Learned estimates of DFT results for materials that may not exist (not calculations):

ML-r2SCAN+rVV10 run on W(110) on MoB(110) (α-MoB structure) (remark: this method failed a lab check) finished: reversible work per unit area to separate the interface into two free surfaces = 4.93 J/m2
ML-r2SCAN+rVV10 run on Cu(111) on ZrSi(111) (FeB structure) (remark: this method failed a lab check) finished: reversible work per unit area to separate the interface into two free surfaces = 2.97 J/m2
ML-r2SCAN+rVV10 run on MoC (101̄0)/Ir (111) interface (remark: this method failed a lab check) finished: reversible work per unit area to separate the interface into two free surfaces = 5.09 J/m2
ML-r2SCAN+rVV10 run on Nb(110) on B-ended TaB2(0001) (aluminium diboride structure) (remark: this method failed a lab check) finished: reversible work per unit area to separate the interface into two free surfaces = 5.46 J/m2
ML-r2SCAN+rVV10 run on C-ended MoC (0001)/Al (001) interface (remark: this method failed a lab check) finished: reversible work per unit area to separate the interface into two free surfaces = 5.36 J/m2
ML-r2SCAN+rVV10 run on Ni(111) on Ti-ended Ti2GaC(0001) (211 MAX structure) (remark: this method failed a lab check) finished: reversible work per unit area to separate the interface into two free surfaces = 5.36 J/m2
ML-r2SCAN+rVV10 run on Ti₅Si₃ (101̄0)/Ir (111) interface (remark: this method failed a lab check) finished: reversible work per unit area to separate the interface into two free surfaces = 5.35 J/m2
ML-r2SCAN+rVV10 run on CaO (110)/Fe (110) interface (remark: this method failed a lab check) finished: reversible work per unit area to separate the interface into two free surfaces = 1.92 J/m2
ML-r2SCAN+rVV10 run on Mo₂N (100)/Zn (0001) interface (remark: this method failed a lab check) finished: reversible work per unit area to separate the interface into two free surfaces = 2.21 J/m2
ML-r2SCAN+rVV10 run on YVO₄ (100)/Rh (111) interface (remark: this method failed a lab check) finished: reversible work per unit area to separate the interface into two free surfaces = 0.99 J/m2
ML-r2SCAN+rVV10 run on polar orthorhombic hafnia-type ZrO₂ (210)/Ce (111) interface (remark: this method failed a lab check) finished: reversible work per unit area to separate the interface into two free surfaces = 1.78 J/m2
ML-r2SCAN+rVV10 run on Ga-ended Ti₂GaC (0001)/Tl (0001) interface (remark: this method failed a lab check) finished: reversible work per unit area to separate the interface into two free surfaces = 1.28 J/m2